ML estimates (not simulated directly)

[ML-r²SCAN] amorphous HfO2–Co3Hf interface (remark: a learned potential made the glass): unrelaxed work of separation = 3.04 J/m²
[ML-HSE06] mercury phosphide HgP2 in P43212, vacancy on the P sublattice (V_P) (remark: further charges may be stable): transition level above valence band (0/-1) = 0.79 eV
[ML-r²SCAN] magnesium tin fluoride MgSnF6 in R-3: static dielectric constant = 4.71
[ML-r2SCAN+rVV10 with HSE06 band edges] R-3m KYS2(10-14) on P-3m1 BaMg2Sb2(0001), fit 2: valence offset (film less substrate) = -2.08 eV
[an ML model of a learned potential] a-Si0.52Al0.42La0.06OxNy (N/(N+O) = 0.4): density = 3.13 g/cm³
[ML-r²SCAN] rubidium scandium indium oxide Rb2Sc2In2O7 in P-31m, (11-20) surface: ionization energy = 4.99 eV
[ML-r2SCAN+rVV10] a-Zn0.53Ga0.23In0.14W0.1O1.385 (remark: a learned potential made the glass): formation energy = -1.81 eV/atom
[ML-r2SCAN+U] Tl3Co2SbO6 in C2/m, at 300 K: isotopically pure lattice thermal conductivity = 2.15 W/(m K)
[ML-HSE06 with spin–orbit coupling] Si0.375Ge0.625–Si0.71875Ge0.28125 heterointerface, pseudomorphic on Si(001) (remark: this method failed a lab check): hole barrier from the first layer into the second = 0.36 eV
[ML-r²SCAN] thallium samarium sulfide TlSmS2 in R-3m: formation energy = -1.72 eV per atom
[ML-r²SCAN] Er5Mg4In in P4/mmm: plasma frequency = 3.14 eV
[ML-r2SCAN with HSE06 band edges] HfN on InP(001) (remark: this method failed a lab check): electron barrier = 0.35 eV
[ML-r2SCAN+rVV10] amorphous B63S33H4 at 2.577 g/cm³ (remark: a learned potential made the glass): formation energy = -0.02 eV/atom
[ML-r2SCAN+rVV10 with HSE06 band edges] BaSiF6(10-10) (R-3m) on LaAlO3(100) (Pm-3m): valence offset (film less substrate) = -3.75 eV
[ML-r2SCAN+rVV10 with HSE06 band edges] CaPtO3(110) (Cmcm) on AlAs(110) (F-43m): valence offset (film less substrate) = -0.19 eV
[ML-r2SCAN+U] Ag2TiMnO4 in P2/c: estimated band gap = 1.19 eV
[ML-r²SCAN] Ca3P3N7 in P2/c: bulk modulus = 116 GPa
[ML-r2SCAN with HSE06's shift] As20Ba47Sb15W18 metallic glass (remark: a learned potential made the glass; this method failed a lab check): estimated Tauc gap = 1.88 eV
[ML-r²SCAN] YPt3/InP(001): interface energy = 0.03 J/m²
[ML-r2SCAN+rVV10 with HSE06 band edges] single-layer HfSe2 supported on Ni(111) (remark: this method failed a lab check): electron barrier = 0.23 eV
[ML-r2SCAN+rVV10] CuH12C2Br6N2O8 in P3: hole mass = 10.5 m_e
[ML-r2SCANh] Na3Bi(BO3)2 in P21/c: formation energy = -2.16 eV per atom
[ML-r2SCAN+rVV10] YPS4 homobilayer (remark: this method failed a lab check): work of separation = 0.217 J/m²
[ML-r2SCAN+rVV10] B4AsN3 in I-42m: bulk modulus = 283 GPa
[ML-r2SCAN+rVV10 with HSE06 band edges] KF(100) (Fm-3m) on AlInP2(112) (P-4m2) [zincblende (110)]: valence offset (film less substrate) = -3.99 eV
[ML-r²SCAN] chalcopyrite BeSnP2, (100) surface: ionization energy = 5.38 eV
[ML-r²SCAN] intermetallic SrRuGa2 in Pnma, (Ga_Ru + Ru_Ga) defect complex, charge: 0: energy to exchange two nearby atoms = 1.40 eV
[ML-r²SCAN] intermetallic Ag3Y4 in P63/m, (23-50) surface: work function = 3.27 eV
[ML-r²SCAN] lutetium indium aluminum phosphide LuIn3Al8P12 in P1: mean lattice thermal conductivity with one isotope of each element at 300 K by the Boltzmann equation in r2SCAN = 17.4 W/(m K)
[ML-r2SCAN+rVV10 with HSE06 band edges] RbF(100) (Fm-3m) on TlErS2(0001) (R-3m) (remark: 4f levels left out): valence offset (film less substrate) = -3.93 eV
[ML-r2SCAN+rVV10 with HSE06 band edges] Lu(0001) (P63/mmc)/Rb2O(111) (Fm-3m) contact (remark: this method failed a lab check): electron barrier = 2.07 eV
[ML-r²SCAN] a-SiO2/(Dy,Tm)O_x/a-HfO2 (Dy:Tm = 50:50 in the interlayer) (remark: a learned potential made the glass; this method failed a lab check; the HfO2 is largely crystalline): threshold shift = -0.316 V